CaZnIn(OAg)S3 (P-3m1, No. 164) by ML-HSEsol → estimated band gap 1.51 eV
Bi2Th2O6S (I4/mmm) by ML-HSE06 → estimated band gap 1.57 eV
C24H26CuO4 (P-1, No. 2) by ML-HSE06 → estimated band gap 3.29 eV
C9H6N2O2S (P-1) by ML-HSE06 → estimated band gap 2.94 eV
Na2TaO2F3 (Pnma) by ML-HSE06 → estimated band gap 5.92 eV
Sr2FeCrO5 (Cc) by ML-HSE06 → estimated band gap 3.14 eV
NdCdTh (P63mc) by ML-HSE06 (remark: 4f levels left out) → estimated band gap 0.00 eV
Ba3CaTe2S3 (P63/m) by ML-HSE06 → estimated band gap 0.83 eV
NaTaNb12O33 (Pmmm, No. 47) by ML-HSE06 → estimated band gap 2.81 eV
Mg4Zn12TeS15 (R3m) by ML-HSE06 → estimated band gap 2.42 eV
C8H20VNaO4 (P2_12_12, No. 18) by ML-HSE06 → estimated band gap 4.20 eV
Fr4Cs6Mg5S9O6 (Cc, No. 9) by an ML model of an optimally tuned hybrid with spin-orbit coupling → estimated band gap 4.38 eV
RbH2PO4 (P2_1/c, No. 14) by ML-HSE06 → estimated band gap 7.11 eV
Sr4Mg2Ni9Sb12Ir3 (P-4m2, No. 115) by ML-HSE06 → estimated band gap 0.00 eV
bandylite (Cu[B(OH)4]Cl) by ML-HSE06 → estimated band gap 4.04 eV
Bi4MnSe7 (Cm, No. 8) by ML-HSE06 → estimated band gap 1.12 eV